crystal	symmetry	system	method	remark	result
In5Sc3S8	R-3m, rhombohedral	-	ML-r²SCAN	-	shear modulus 26.7 GPa
RuSr/a-ZrO2 stack	-	-	ML-r²SCAN	a learned potential made the glass	unrelaxed work of adhesion 2.55 J/m²
AlB	P-6m2, hexagonal	-	ML-r²SCAN	-	bulk modulus B0 149 GPa
PbThO4	P2_1, monoclinic	-	ML-r²SCAN	-	high-frequency dielectric constant ε∞ (r2SCAN) 5.56
Th2Se5	Pbcn	F on Se's site	ML-HSE06	further charges may be stable	(0/+) CTL above the VBM 1.00 eV
Cs2DyLuSe2Te2	Pm, monoclinic	-	ML-r2SCAN+rVV10	-	bulk modulus B0 35.6 GPa
ScAgSe2	Pnma	temperature: 300	ML-r2SCAN+rVV10	-	lattice contribution to the thermal conductivity at room temperature (directional average, single isotope per element, r2SCAN + BTE) 0.91 W/m·K
crystalline OsRu/a-ZrO2 stack, with 7 interfacial O atoms per nm²	-	-	ML-r²SCAN	a learned potential made the glass; this method failed a lab check	EWF 5.53 eV
Sr4SeSBr2Cl2	P-1, triclinic	-	ML-r²SCAN	-	lattice contribution to the thermal conductivity at room temperature (directional average, single isotope per element, r2SCAN + BTE) 1.37 W/m·K
Zn3GaCu8NiAg3	P4/mmm, tetragonal	-	ML-r²SCAN	-	shear modulus 36.6 GPa
Ti5Te4(110) covered by GdTaO4(010)	-	-	ML-r2SCAN+rVV10	this method failed a lab check	work of separation (WoS) 0.73 J/m²
Ge0.53Se0.23S0.24 glass	-	-	ML-r2SCAN+rVV10	a learned potential made the glass	energy of formation from the elements -0.11 eV atom⁻¹